Estimated by a model fitted to DFT

{"formula": "P-31m SrSb2O6(10-11) on Fd-3m Ge(111)", "xc": "surrogate r²SCAN+rVV10", "work of interfacial separation [J/m2]": 1.47}
{"formula": "hexagonal CaAgAs (10-10) on cubic GeTe (111)", "xc": "surrogate r²SCAN+rVV10", "work of interfacial separation [J/m2]": 1.24}
{"formula": "hexagonal Mg (10-11) on rhombohedral RbTmS2 (10-14)", "xc": "surrogate r²SCAN+rVV10", "remark": "this method failed a lab check: work of separation", "work of interfacial separation [J/m2]": 0.81}
{"formula": "Nb2C (01−12)–Cr (110) interface", "xc": "surrogate r²SCAN+rVV10", "remark": "this method has passed no lab check, and failed one on pairs that react", "work of separation (WoS) [J/m2]": 3.64}